{"formula": "tetragonal CaCdHfS4", "sg": "P4_122", "xc": "ML-G0W0 with spin-orbit coupling", "predicted band gap [eV]": 2.57}
{"formula": "film of tetragonal ZrSiS(001) on C49 ZrSi2(021)", "xc": "ML-r²SCAN+rVV10", "remark": "this method failed a lab check", "work of separation [J/m²]": 0.61}
{"formula": "cubic Y2CuIn", "sg": "Fm-3m", "xc": "ML-r2SCAN", "shear modulus [GPa]": 33.0}
{"formula": "cubic Si(111)/half-Heusler LiAlGe(110)", "xc": "ML-r²SCAN+rVV10 with HSE06 band edges", "valence offset (film less substrate) [eV]": -0.48}